Estimates, from a fitted model

For each compound: ML-estimated Debye temperature [kelvins]; ML-estimated highest phonon frequency [THz]; ML-estimated melting point [K]
Li₆Ca₃V₂Cu₂O₁₈ | 460, 26.2, 1100
HfSi₁.₃₃Sn₀.₂₅S₀.₃₉ | 400, 12.2, 1900
Mg₂InAgSe₄ | 210, 8.75, 1300
Zr2Al5 | 550, 10.7, 1800
Zn₅In₄Sb₅ (P4nc, No. 104) | 190, 5.23, 690
RbAs₂Ir₂ | 210, 9.10, 1600
NdCu₃(OH)₆Cl₃ | 340, 79.4, 880
sulfur(II) chloride | 150, 15.0, 290